Read every value below as a machine-learned estimate of what the stated method would give, not as a calculation or measurement. Some random noise has been added.

In estimated r²SCAN, the segregation energy (negative when the best interface site is more stable than a site inside the semiconductor) associated with the Zn interstitial placed at the a-HfO2-on-Ge(001) interface (remark: an idealized interface; a learned potential made the glass) is -2.4 eV.
Next is a-Lu0.8Ti0.2O1.6 on Si(001) with a single F interstitial at the interface (remark: an idealized interface; a learned potential made the glass), where estimated r²SCAN puts the bulk-to-interface transfer energy (dopant energy at the best interface site minus that in the semiconductor) at about -2.1 eV.
For a system consisting of the Cu(111)/In2O3(01-12) (corundum type) junction incorporating 12.6 F atoms per square nanometre (remark: this method failed a lab check: a work of adhesion's change between two substrates), the estimated r2SCAN+rVV10 work of separation after relaxation is 1.3 J/m².
This section concerns an overlayer of Sn(100) on rock salt-type TiN(001) with O at an areal density of 2.2 nm^-2 at the buried interface (remark: this method has passed no lab check, and failed one on pairs that react), whose relaxed separation work in estimated r2SCAN+rVV10 is about 1.1 J/m².
For reference, the estimated r²SCAN relaxed film-substrate work of separation for the Ga(010)-on-molybdenum disilicide-type WSi2(001) interface carrying P at a dose of 2.2e14 cm^-2 (remark: not checked against measurements) is about 1.1 J/m².
As for fluorite-type CaF2(111) coated with Ru(0001), with B at 7.9 atoms per nm² at the boundary (remark: this method failed a lab check: a work of adhesion's change between two substrates), the relaxed adhesion energy (work per area to split the interface, minimized over which surface keeps the impurity) with estimated r2SCAN+rVV10 comes out at about 0.44 J/m².
Using estimated r²SCAN, we find that the interface segregation energy (lowest-energy interface site minus semiconductor bulk site) for In occupying one Ge site at the Ge(110) face beneath a layer of Ni3Sn4 (remark: an idealized interface) is -1.1 eV.
In the estimated HSE description of a molybdenum dopant on a tungsten site adjacent to a platinum dopant on a tungsten site (MoW–PtW) in 2H-WSe2 (P6_3/mmc, hexagonal), the association energy (positive if bound) for neutral defects is 0.5 eV.
Within estimated HSE, the E<sub>bind</sub> for neutral pair from neutral constituents (positive if bound) for Bi on N's site next to Mn on Ga's site in wurtzite GaN (P63mc) comes to 1.7 eV.
The table lists the estimated r²SCAN best-site segregation energy (interface minus semiconductor interior) for an extra Nb atom between lattice sites at an interface site in the ErPt3/SiGe(001) stack (remark: an idealized interface) as -1.7 eV.
Note that the estimated HSE pair binding energy for neutral pair from neutral constituents (energy released on pairing) for Cd on a lattice site neighboring a Fe interstitial defect in Ge is 1.5 eV.
For TiN(001) on B-terminated CuAl2-type Ta2B(001) with B impurities at 8.2e14 cm⁻² trapped beneath the film (remark: not checked against measurements), we find the estimated r²SCAN relaxed film-substrate work of separation to be 1.8 J/m².
